{"formula": "HfTi₃SnPo", "sg": "Amm2", "case": "(111) face", "xc": "ML-r2SCAN", "work function φ [eV]": 3.8}
{"formula": "LiZn5", "sg": "P6/mmm", "case": "(21-31) surface", "xc": "ML-r2SCAN+rVV10", "work function φ [eV]": 4.2}
{"formula": "LaRuGaH₂", "sg": "P6₃/mmc", "case": "(112̄4) face", "xc": "ML-r2SCAN", "work function φ [eV]": 3.6}
{"formula": "CaGe", "sg": "Cmcm", "case": "(010) face", "xc": "ML-r2SCAN+rVV10", "work function φ [eV]": 2.1}